Approximate values from a learned model for known or invented materials

Task: estimate the ML-HSE06 result for a monoclinic Cu₂P₂Se₇(001) slab (No. 12) (from the bulk band edges).
Answer: E_vac − E_VBM 5.8 eV

Task: estimate the ML-r2SCAN+rVV10 with HSE06 band edges result for Zr(0001) on C(110) (diamond structure).
Answer: barrier height Φ_Bn 4.2 eV

Task: estimate the ML-r2SCAN result for the (10-10) surface of Zn3Te2S (P31m).
Answer: surface energy per unit area 0.3 J m-2

Task: estimate the ML-r2SCAN with HSE06's shift result for melt-quenched amorphous Ag₂₈In₂₄Te₄₈ (remark: a learned potential made the glass; this method failed a lab check).
Answer: estimated optical gap E_opt from Tauc extrapolation 0.8 eV

Q: What does ML-HSE06 give for Cs2Ca3Cl8 (C2/m)?
A: The estimated band gap is 6.7 eV.

Task: estimate the ML-r2SCAN result for a monoclinic Fe₃VB₄(012) slab (No. 6).
Answer: H adsorption energy (r2SCAN) -0.5 eV

Q: What does ML-r2SCAN with HSE06's shift give for amorphous Al40W38Si22 oxide (remark: a learned potential made the glass; this method failed a lab check)?
A: The estimated optical gap E_opt from Tauc extrapolation is 4.4 eV.

Task: estimate the ML-r2SCAN+rVV10 with HSE06 band edges result for a SiSe₂(110)/YI₃(0001) junction.
Answer: valence band offset (film relative to the substrate) 0.5 eV

Q: What does an ML model of a dielectric-dependent hybrid + spin-orbit coupling give for Ca0.5Pb0.5TiO3/Sr0.5Pb0.5ZrO3 on LSAT(001) (remark: this method failed a lab check)?
A: The conduction band offset (second layer relative to the first layer) is 1.5 eV.

Task: estimate the ML-r2SCAN with HSE06 band edges result for IrTe₂ on AlGaN₂(101̄0) (remark: this method failed a lab check).
Answer: barrier height Φ_Bn 2.3 eV

Q: What does ML-r2SCAN+U give for monoclinic Y₂CoAuO₆ (No. 14)?
A: The estimated band gap is 1.7 eV.

Q: What does ML-r2SCAN+rVV10 give for rhombohedral PaHSeI (No. 160)?
A: The plasma frequency is 0.6 eV.